Estimates for ideal, clean interfaces

{"formula": "Ti₂Se(100) deposited on Ac(110)", "xc": "ML-estimated r²SCAN+rVV10", "work of separation [J/m²]": 1.92}
{"formula": "AlP(110) deposited on GeSb₂Te₄(0001)", "xc": "ML-estimated r²SCAN+rVV10", "work of separation [J/m²]": 0.29}
{"formula": "P63/mmc Tl(0001) on Fm-3m Ag(100)", "xc": "ML-estimated r²SCAN+rVV10", "work of separation [J/m²]": 1.5}
{"formula": "HgCdO₂(100) deposited on AlInN₂(110) [wurtzite (10-10)]", "xc": "ML-estimated r²SCAN+rVV10", "work of separation [J/m²]": 1.48}